Estimated by a model fitted to DFT

estimated r2SCAN+rVV10 predicts that orthorhombic Co2Si(100) with an orthorhombic HfSi(001) overlayer has a work of separation of 5 J/m².
estimated r2SCAN+rVV10 predicts that rhombohedral PtTe(0001) with a hexagonal PdTe(10-10) overlayer has a work of separation of 0.5 J/m².
estimated r2SCAN+rVV10 predicts that β-Lu2Si2O7(010) with a tetragonal ScVO4(100) overlayer has a work of separation of 1.1 J/m².
estimated r2SCAN+rVV10 gives Pm-3m YZn(111) on P41212 SiO2(101) (remark: this method failed a lab check: work of separation) a work of separation of 3 J/m².
estimated r2SCAN+rVV10 gives P-3m1 HfTe2(0001) on R-3m YOF(0001) (remark: this method failed a lab check: work of separation) a work of separation of 0.4 J/m².
estimated r2SCAN+rVV10 predicts that fcc Pt(111) with a CsCl-type YbIn(100) overlayer has a work of separation of 3.8 J/m².
estimated r2SCAN+rVV10 predicts that Fm-3m Co(100) on Pm-3m Ni3Si(111) has a work of separation of 4.3 J/m².
estimated r2SCAN+rVV10 gives orthorhombic Ag2GeS3(100) with a tetragonal Ta4N5(100) overlayer (remark: this method failed a lab check: work of separation) a work of separation of 1.9 J/m².